Surrogate-model predictions

Within surrogate r²SCAN+rVV10, the orthorhombic Ni₃B(011)/cubic YIr₂(110) interface is found to have a work of separation of 5.06 J/m².